## Zn5In6Ge5As16 [P-4, #81]
ML-HSE06 results
predicted band gap: 0.70 eV

## Ta4Al4Fe3CuSi4 [I4mm, #107]
ML-HSE06 results
predicted band gap: 0.00 eV

## Pb2OsO4 [P4_2/mbc, #135]
ML-HSE06 results
predicted band gap: 1.37 eV

## Y3Mg3Ti2O12 [Ima2]
ML-HSE06 results
predicted band gap: 1.29 eV

## Tl2HgSiS4 [I-42m, #121]
ML-G0W0 with spin-orbit coupling results
predicted band gap: 1.86 eV

## La13Bi11O24Te12 [Amm2, #38]
ML-HSE06 results
predicted band gap: 1.31 eV

## Sr2GeO4 [Fd-3m]
ML-HSE06 results
predicted band gap: 3.40 eV

## LaMgAu4Ga2 [R-3m, #166]
ML-HSEsol results
predicted band gap: 0.00 eV